Surrogate-model predictions

rutile RuO₂ (101) covered by CrB-type TaB (111) / estimated r²SCAN+rVV10 / separation work: 4.2 J/m^2
I4/m Hf5Te4(110) on Fm-3m Cu(110) / estimated r²SCAN+rVV10 / separation work: 2 J/m^2
orthorhombic Pd₂B (101) covered by tetragonal Zr₃Te (110) / estimated r²SCAN+rVV10 / separation work: 4.3 J/m^2
Pnma PtSi(011) on P4/mmm TaRu(110) / estimated r²SCAN+rVV10 / separation work: 3.8 J/m^2
cubic SrHg (100) covered by L21 Co₂MnAl (110) / estimated r²SCAN+rVV10 / separation work: 2.2 J/m^2
Pnnm Pd2B(101) on P63/mmc Ti(0001) / estimated r²SCAN+rVV10 / separation work: 4.7 J/m^2
I4/mmm ZrH2(112) on Pm-3m TmIn3(100) / estimated r²SCAN+rVV10 / separation work: 2.1 J/m^2
Cmme Pb2OClF(010) on Fm-3m BaO(100) / estimated r²SCAN+rVV10 / separation work: 0.3 J/m^2